A fitted model's guesses for real and hypothetical materials:

When F on Te's site in Mg3MnTe4 [P-3m1] is calculated with ML-HSE06 hybrid DFT (remark: further charges may be stable), the (-/0) acceptor level above the valence band is 1.53 eV.
We ran ML-HSE06 hybrid DFT on a V<sub>Ba</sub> center in Ba<sub>2</sub>SeO<sub>3</sub> [P2<sub>1</sub>/c] (remark: further charges may be stable) and found that its (-/0) acceptor level above the valence band is 0.59 eV.
We ran ML-r2SCAN with HSE06 band edges on a N<sub>Te</sub> center in beryllium telluride [P6<sub>3</sub>mc] (remark: further charges may be stable) and found that its (-/0) acceptor level above the valence band is 0.10 eV.
When Al on Si's site in SiAs4Se8 [C222] is calculated with ML-HSE06 hybrid DFT (remark: further charges may be stable), the (-/0) acceptor level above the valence band is 0.08 eV.